Values estimated by a neural network for possibly hypothetical materials:

[ML-r2SCAN+rVV10] orthorhombic SrPtLi (space group No. 74): bulk modulus B0 = 56 GPa
[ML-r2SCAN+D4] Cu3NbSeS3 (space group R3m): bulk modulus B0 = 45.0 GPa
[ML-r²SCAN] triclinic Rb6Lu2Zr2Se3F32 (space group No. 2): bulk modulus B0 = 22.9 GPa
[ML-r²SCAN] orthorhombic Mn3In2Cu21WN50 (space group No. 25): bulk modulus B0 = 92 GPa
[ML-r²SCAN] tetragonal ThCu5Au2 (space group No. 139): bulk modulus B0 = 134 GPa
[ML-r2SCAN+U] trigonal YCoTeO6 (space group No. 163): bulk modulus B0 = 169 GPa
[ML-r2SCAN+U] CrMo2BO6 (space group Pnma): bulk modulus B0 = 202 GPa
[ML-r2SCAN+rVV10] rhombohedral NaAlS2 (space group No. 166): bulk modulus B0 = 67 GPa